These notes report only estimates from a machine-learned model of what the named methods would give, not calculations or measurements. Some random noise has been added.

With exchange and correlation described by ML-estimated HSE06, the defect-pair binding energy (all species neutral, positive for attraction) for Pt at an interstitial site paired with Ni substituting for Ca at nearest-neighbour distance in fluorite CaF2 is about 3.8 eV.
The solute segregation energy (energy with the dopant at its preferred interface site less that with it in the semiconductor) obtained with ML-estimated r2SCAN for B on a host lattice site sitting between the PdSi film and the SiGe(110) surface (remark: an idealized interface) is 0.0 eV.
If you need the segregation energy (negative when the best interface site is more stable than a site inside the semiconductor) for the Zr interstitial at the interface of Si(110) with an overlayer of YPt2 (relaxed from COD 2310882) (remark: an idealized interface), ML-estimated r2SCAN gives about -2.2 eV.
[ML-estimated HSE06] The interstitial binding energy (relative to the existing neutral cluster and a distant neutral interstitial, positive if bound) for Ge (Fd-3m) containing one C atom in an interstitial position attached to the vacancy-centred Be3V cluster is about 4.4 eV.
Checked the ML-estimated r2SCAN segregation energy per atom (most stable interface position minus a position inside the semiconductor) for the RhGe/Si(001) heterointerface hosting the W interstitial (remark: an idealized interface) and got -2.0 eV.
Evaluating the defect-pair binding energy for a defect pair in zinc-blende GaP with one W atom in place of a host Ga atom next to Sb substituting for P (remark: all defects neutral) with ML-estimated HSE06 gives 0.3 eV.
The predicted dopant segregation energy for the S-on-Si substitution sitting between the NiP3 (relaxed from COD 1526484) film and the Si(110) surface (remark: an idealized interface), using ML-estimated r2SCAN, is -2.0 eV.
Within the ML-estimated HSE06 approximation, the pair binding strength (energy by which the neutral pair lies below its separate neutral constituents) for monolayer MoTe2 containing the Na adatom and one Co atom adsorbed on the sheet as nearest neighbours takes the value about 1.6 eV.
Within ML-estimated r2SCAN, the best-site segregation energy (interface minus semiconductor interior) for a substitutional S atom where Nb3Ge meets Ge(110) (remark: an idealized interface) comes to about -3.6 eV.
With exchange and correlation described by ML-estimated HSE06, the pair binding energy (energy of the isolated neutral defects minus that of the neutral pair) for a pair of adjacent defects in SiGe, ordered as zinc blende (the real alloy is random) comprising C on the Ge sublattice and the Ge vacancy is 0.2 eV.
Entry for a defect pair in monoclinic ZrO2 with Si at a site normally held by O next to the H-on-O substitution: ML-estimated HSE06 defect-pair binding energy (all species neutral, positive for attraction) = -0.6 eV.
Using ML-estimated HSE06, we find that the pair dissociation energy (energy needed to split the neutral pair into isolated neutral defects) for an interstitial Li atom and Ru at an interstitial site in adjacent positions in the bulk 2H-WS2 lattice is 0.8 eV.
ML-estimated r2SCAN dopant segregation energy (positive if the dopant prefers the semiconductor interior to every interface site) for interstitial Ni at the La/Ge(111) interface (remark: an idealized interface): -2.6 eV.
